Surrogate-model predictions

monoclinic Ga2O3, nearest-neighbour configuration of Cd substituting for Ga and a vacancy left by a missing Ga atom by ML-predicted HSE06 => binding energy (positive if they attract) (Cd_Ga(-1) + v_Ga(-1) → Cd_Ga–v_Ga(-2)) -0.26 eV
SiC (P63mc), Sr_C–V_C complex, q = -4, 4H by estimated HSE06 => kinetic barrier to long-range diffusion 4.34 eV
h-BN, substitutional Sn on the B sublattice paired with a Cu_i interstitial by estimated HSE06 (remark: shallow levels aren't counted) => transition level above valence band (0/-1) 5.21 eV
monoclinic HfO2, Re_Hf-O_i complex by ML-predicted HSE06 (remark: shallow levels aren't counted) => (+1/0) level measured from the valence band maximum 2.31 eV
rutile TiO2, F(i), q = -1 by ML-predicted r2SCAN => migration energy 0.5 eV
zinc-blende InP, one O atom in place of a host P atom paired with B on the In sublattice at nearest-neighbour distance by ML-predicted HSE06 => binding energy (Fermi level at mid-gap) 0.44 eV
corundum (Al2O3), In_Al-N_O complex by surrogate HSE06 (remark: shallow levels aren't counted) => transition level above valence band (+4/+3) 0.29 eV
wurtzite GaN (P63mc), 1NN complex of a single Ti atom replacing Ga with one Be atom in an interstitial position by surrogate HSE06 => neutral binding energy 0.68 eV
monoclinic ZrO2 (P21/c), one P atom in place of a host O atom as a nearest neighbour of the P-on-Zr substitution by ML-HSE06 => complex binding energy with E_F at the conduction band's bottom 0.57 eV
rutile SnO2, C_O-Na_Sn pair by ML-estimated HSE06 (remark: shallow levels aren't counted) => +1/-1 charge-state transition energy above the VBM 2.37 eV
zinc-blende GaAs (F-43m), Al_Ga-V_Ga complex by ML-HSE06 (remark: shallow levels aren't counted) => -1/-2 ionization level above the VBM 0.45 eV
argutite (GeO2), Na at a site normally held by Ge paired with one Ag atom in place of a host Ge atom at nearest-neighbour distance by ML-HSE06 => complex binding energy for total charge -3 0.42 eV
bixbyite In2O3 (Ia-3), Cl substituting for O directly beside the W_In substitutional defect by estimated HSE06 => binding energy of the +2 complex -0.73 eV
Sc2O3, Ni in interstitial configuration with charge +1, bixbyite by ML-r2SCAN => migration barrier 1.21 eV
quartz (SiO2) (P3221), N at an O site next to Si replacing an O atom by ML-predicted HSE06 (remark: shallow levels aren't counted) => E(+1/0) − E_VBM 4.13 eV
GaP, +2 state of interstitially diffusing Te, zinc-blende by estimated HSE06 => energy barrier for diffusion (excluding formation) 1.47 eV
wurtzite AlN, P on N's site next to Y on Al's site by ML-estimated HSE06 (remark: shallow levels aren't counted) => +4/+3 thermodynamic level (from VBM) 0.34 eV
β-Si3N4 (P63/m), P_Si substitutional defect paired with the Ca_Si substitutional defect at nearest-neighbour distance by ML-estimated HSE06 => neutral binding energy 4.8 eV
2H-MoS2 (P63/mmc), single Ni interstitial as a nearest neighbour of the K_i defect by surrogate HSE06 (remark: shallow levels aren't counted) => +2/+1 level, VBM-referenced 0.33 eV
ZnS, Nb on the Zn site paired with a Zn vacancy [+1], zinc-blende by ML-HSE06 => diffusion barrier 1.85 eV
Hf0.5Zr0.5O2 in hafnia's polar orthorhombic form, with Hf and Zr in alternate (001) planes, substitutional La on the Hf site adjacent to one S atom in place of a host O atom by ML-predicted HSE06 => binding energy of the +1 complex 0.73 eV
diamond, Mn_i defect as a nearest neighbour of Mg at a site normally held by C by surrogate HSE06 => defect-pair binding energy for Mg_C(-2) + Mn_i(+1) → Mg_C–Mn_i(-1) 4.02 eV
InGaZnO4 (P2/m), B-on-In substitution and one Li atom in place of a host In atom side by side, an ordered alloy by ML-HSE06 => binding energy (positive if they attract) (Fermi level at the valence band's top) 0.84 eV
bromellite (BeO), N_O-H_i pair by ML-HSE06 => energy gain upon N_O(0) + H_i(+1) → N_O–H_i(+1) 0.86 eV
c-Si, Pd on Si's site next to Pt on Si's site by ML-estimated HSE06 => energy lowering upon pairing, Pd_Si(-1) + Pt_Si(-1) → Pd_Si–Pt_Si(-2) 1.02 eV
hexagonal La2O3, Co interstitial and one Fe atom in an interstitial position on neighbouring sites by ML-estimated HSE06 (remark: shallow levels aren't counted) => +3/+2 thermodynamic level (from VBM) 2.4 eV
fluorite CaF2, single Al atom replacing Ca and In occupying one Ca site side by side by ML-estimated HSE06 => binding energy for all-neutral constituents 2 eV
litharge-type SnO, complex of the In_Sn substitutional defect and As occupying one O site at nearest-neighbour separation by surrogate HSE06 (remark: shallow levels aren't counted) => transition level above valence band (-1/-2) 0.48 eV
zinc-blende CdTe, interstitial Cr and a single Nb atom replacing Cd side by side by ML-predicted HSE06 (remark: shallow levels aren't counted) => position of the +3/+2 level above the VBM 0.05 eV